Learned estimates of DFT results for known or invented materials (not simulated directly)

With ML-hybrid DFT (HSE06), we obtain for a Sb-on-Te antisite (Sb_Te) in ordered TlSbTe0.5Se0.5S in P-1 (remark: further charges may be stable) a (0/1-) level relative to the valence band maximum of 0.13 eV. Calculations on a-AsTeS (atomic ratio As:Te:S = 13:78:9) with ML-r2SCAN with HSE06's shift (remark: a learned potential made the glass; this method failed a lab check) yield an estimated optical band gap (Tauc) of 0.56 eV. With ML-DFT (r2SCAN), we obtain for a-Si–Ta–O–N (18.2 at.% Si, 14.3 at.% Ta, 58 at.% O and 9.4 at.% N) (remark: a learned potential made the glass) a formation energy per atom of -2.60 eV per atom. With ML-r2SCAN+rVV10, we obtain for cubic strontium zirconate (100) grown on rhombohedral RbNdS2(10-11), fit 2 (remark: this method failed a lab check) a work of separation of 0.73 J/m^2.